Learned estimates of DFT results for materials that may not exist

ML-r2SCAN+rVV10 with HSE06 band edges predicts that a vacancy on the S sublattice in Ba$_{4}$NpS$_{6}$ (space group No. 167) (at the allowed chemical potentials that minimize its formation energy) (remark: further charges may be stable) has a formation energy for E$_{F}$ in the middle of the band gap of 0.71 eV. ML-r2SCAN+rVV10 gives Ba$_{2}$Sr$_{2}$AsNH$_{2}$ (1 0 2) (space group No. 4) a valence band maximum below the vacuum level of 2.61 eV. ML-HSE gives interstitial Mg in MgZn2Se3 (space group Imm2) (remark: further charges may be stable) a donor level (+1/0) above E$_{v}$ of 2.68 eV. ML-r2SCAN+rVV10 predicts that CaZrSnSe$_{4}$F$_{2}$ (space group No. 8) has a shear modulus G of 19.5 GPa.